Task: estimate the ML-r2SCAN with HSE06 band edges result for the TiRh3/4H-SiC(000-1) metal-semiconductor junction (remark: this method failed a lab check).
Answer: n-type Schottky barrier height 1.34 eV

Q: What does ML-r2SCAN with HSE06 band edges give for the Pd5B2/β-Ga2O3(100) metal-semiconductor junction (remark: this method failed a lab check)?
A: The n-type Schottky barrier height is 0.57 eV.

Q: What does ML-r2SCAN with HSE06 band edges give for the RhSn/Si(001) metal-semiconductor junction, with Sc segregation (remark: this method failed a lab check)?
A: The n-type Schottky barrier height is 0.51 eV.

Q: What does ML-r2SCAN with HSE06 band edges give for the Nb3Sn/Ge(001) metal-semiconductor junction (remark: this method failed a lab check)?
A: The n-type Schottky barrier height is 0.52 eV.

Task: estimate the ML-r2SCAN with HSE06 band edges result for AuIn2 on β-Ga2O3(001) (remark: this method failed a lab check).
Answer: n-type Schottky barrier height 0.86 eV

Task: estimate the ML-r2SCAN with HSE06 band edges result for the MoIr/GaSb(110) metal-semiconductor junction (remark: this method failed a lab check).
Answer: n-type Schottky barrier height 0.29 eV

Q: What does ML-r2SCAN with HSE06 band edges give for the RhSn/InGaAs2(110) metal-semiconductor junction (remark: this method failed a lab check)?
A: The n-type Schottky barrier height is 0.00 eV.

Task: estimate the ML-r2SCAN with HSE06 band edges result for BePd on Ge(111) (remark: this method failed a lab check).
Answer: n-type Schottky barrier height 0.64 eV

Task: estimate the ML-r2SCAN with HSE06 band edges result for the Ta2AlC/InAlP2(110) metal-semiconductor junction (remark: this method failed a lab check).
Answer: n-type Schottky barrier height 0.74 eV

Q: What does ML-r2SCAN with HSE06 band edges give for Zr2Ga on ZnO(10-10) (remark: this method failed a lab check)?
A: The n-type Schottky barrier height is -0.25 eV.

Task: estimate the ML-r2SCAN with HSE06 band edges result for the WIr/Ga2AsSb(110) metal-semiconductor junction (remark: this method failed a lab check).
Answer: n-type Schottky barrier height 0.08 eV

Task: estimate the ML-r2SCAN with HSE06 band edges result for the Zr5Si3/diamond(001) metal-semiconductor junction (remark: this method failed a lab check).
Answer: n-type Schottky barrier height 3.98 eV

Q: What does ML-r2SCAN with HSE06 band edges give for LaZn4 on AlGaAs2(001) (remark: this method failed a lab check)?
A: The n-type Schottky barrier height is 0.64 eV.

Task: estimate the ML-r2SCAN with HSE06 band edges result for the PdGa/diamond(111) metal-semiconductor junction (remark: this method failed a lab check).
Answer: n-type Schottky barrier height 4.29 eV

Task: estimate the ML-r2SCAN with HSE06 band edges result for the PdCu3/6H-SiC(0001) metal-semiconductor junction (remark: this method failed a lab check).
Answer: n-type Schottky barrier height 1.41 eV

Task: estimate the ML-r2SCAN with HSE06 band edges result for the TiH2/6H-SiC(0001) metal-semiconductor junction (remark: this method failed a lab check).
Answer: n-type Schottky barrier height 0.36 eV

Task: estimate the ML-r2SCAN with HSE06 band edges result for the Pd3Sn/3C-SiC(110) metal-semiconductor junction (remark: this method failed a lab check).
Answer: n-type Schottky barrier height 0.65 eV

Task: estimate the ML-r2SCAN with HSE06 band edges result for the VNi3/c-BN(110) metal-semiconductor junction (remark: this method failed a lab check).
Answer: n-type Schottky barrier height 3.06 eV

Task: estimate the ML-r2SCAN with HSE06 band edges result for the TaRh3/Ge(001) metal-semiconductor junction (remark: this method failed a lab check).
Answer: n-type Schottky barrier height 0.59 eV

Q: What does ML-r2SCAN with HSE06 band edges give for the YTe/GaAs(001) metal-semiconductor junction (remark: this method failed a lab check)?
A: The n-type Schottky barrier height is 0.51 eV.

Task: estimate the ML-r2SCAN with HSE06 band edges result for Sc3CoC4 on Si(001), with segregated Zn (remark: this method failed a lab check).
Answer: n-type Schottky barrier height 0.30 eV

Task: estimate the ML-r2SCAN with HSE06 band edges result for the ScAl3/Si(111) metal-semiconductor junction, with Ir segregation (remark: this method failed a lab check).
Answer: n-type Schottky barrier height 0.38 eV

Task: estimate the ML-r2SCAN with HSE06 band edges result for the ReSi/β-Ga2O3(001) metal-semiconductor junction (remark: this method failed a lab check).
Answer: n-type Schottky barrier height 0.28 eV

Task: estimate the ML-r2SCAN with HSE06 band edges result for the TiN/3C-SiC(001) metal-semiconductor junction (remark: this method failed a lab check).
Answer: n-type Schottky barrier height 0.31 eV

Q: What does ML-r2SCAN with HSE06 band edges give for the TiPt8/ZnO(10-10) metal-semiconductor junction (remark: this method failed a lab check)?
A: The n-type Schottky barrier height is -0.03 eV.

Task: estimate the ML-r2SCAN with HSE06 band edges result for Ta2Co on AlN(000-1) (remark: this method failed a lab check).
Answer: n-type Schottky barrier height 2.37 eV

Task: estimate the ML-r2SCAN with HSE06 band edges result for the Nb3Au2/BeTe(110) metal-semiconductor junction (remark: this method failed a lab check).
Answer: n-type Schottky barrier height 1.70 eV

Q: What does ML-r2SCAN with HSE06 band edges give for the TaCr2/AlSb(110) metal-semiconductor junction (remark: this method failed a lab check)?
A: The n-type Schottky barrier height is 0.85 eV.

Task: estimate the ML-r2SCAN with HSE06 band edges result for the Mo3Si/c-BN(001) metal-semiconductor junction (remark: this method failed a lab check).
Answer: n-type Schottky barrier height 3.33 eV

Q: What does ML-r2SCAN with HSE06 band edges give for the SrVO3/H-terminated diamond(001) metal-semiconductor junction (remark: this method failed a lab check)?
A: The n-type Schottky barrier height is 4.32 eV.

Q: What does ML-r2SCAN with HSE06 band edges give for the Ti3Pt5/AlGaN2(10-10) metal-semiconductor junction (remark: this method failed a lab check)?
A: The n-type Schottky barrier height is 1.62 eV.

Q: What does ML-r2SCAN with HSE06 band edges give for the ErH2/AlGaN2(000-1) metal-semiconductor junction (remark: this method failed a lab check; 4f levels left out)?
A: The n-type Schottky barrier height is 1.34 eV.